Surrogate-model predictions

| compound | symmetry | system | functional | remark | result |
|---|---|---|---|---|---|
| silicon | - | O_i defect as a nearest neighbour of the O interstitial | surrogate HSE06 | - | stabilization energy of the pair in O_i(0) + O_i(0) → O_i–O_i(0) 0.64 eV |
| bixbyite In2O3 | Ia-3 | C on O's site next to interstitial Na | ML-estimated HSE06 | shallow levels aren't counted | +1/0 level relative to the VBM 2.55 eV |
| rutile TiO2 | P42/mnm | Zn on Ti's site next to interstitial Li | ML-estimated HSE06 | - | binding energy of the +1 complex 0.3 eV |
| zinc-blende ZnS | F-43m | Li interstitial in the first coordination shell of the Li_i defect | ML-estimated HSE06 | - | binding energy (Fermi level at the conduction band's bottom) 0.87 eV |
| sapphire (Al2O3) | - | Ta_Al-Ti_Al complex | ML-predicted HSE06 | shallow levels aren't counted | transition level above valence band (-2/-3) 7.82 eV |
| wurtzite GaN | - | Sc substituting for Ga in the first coordination shell of a single K atom replacing Ga | ML-HSE06 | - | reaction energy gain for K_Ga(+1) + Sc_Ga(0) → K_Ga–Sc_Ga(+1) 0.14 eV |
| SiC | P63mc | As atom at an interstitial site in charge state +3, 4H | ML-r2SCAN | - | migration barrier 2.62 eV |
| HfO2 | P21/c | Pd interstitial [0], monoclinic | ML-predicted r2SCAN | - | migration energy 2.35 eV |
| Hf0.5Zr0.5O2 in hafnia's polar orthorhombic form, with Hf and Zr in alternate (001) planes | - | nearest-neighbour pair of the Zr vacancy and the Be_Zr substitutional defect | ML-predicted HSE06 | shallow levels aren't counted | location of ε(0/-1) above the valence band edge 1.47 eV |
| bixbyite Y2O3 | - | C on Y's site next to N on O's site | surrogate HSE06 | shallow levels aren't counted | ε(+2/0) − E_V 2.1 eV |
| β-Si3N4 | P63/m | C in place of one N atom paired with interstitial Na | ML-estimated HSE06 | shallow levels aren't counted | ε(0/-2) above the valence band maximum 5.39 eV |
| zinc-blende InP | - | nearest-neighbor pair of a S_P substitution and germanium substituting for indium | ML-predicted HSE06 | shallow levels aren't counted | ε(+2/0) referenced to the valence band edge 1.19 eV |
| cubic BN | - | Cd on B's site next to interstitial Na | ML-HSE06 | - | binding energy (attraction positive) for Cd_B(-1) + Na_i(+1) → Cd_B–Na_i(0) 1.24 eV |
| cubic diamond (C) | - | nearest-neighbor pair of a Mg_C substitution and a Ga_C substitution | ML-predicted HSE06 | - | fixed-charge binding energy (q = 0) 4.27 eV |
| zinc-blende AlAs | - | W atom at an interstitial site with charge 0 | ML-predicted HSE06 | - | long-range migration barrier 1.8 eV |
| monoclinic InGaZnO4 | P2/m | vanadium interstitial adjacent to substitutional niobium on the indium site, compositionally ordered alloy | estimated HSE06 | - | binding energy (positive if they attract) (Nb_In(+2) + vanadium_i(+3) → Nb_In–vanadium_i(+5)) -1.39 eV |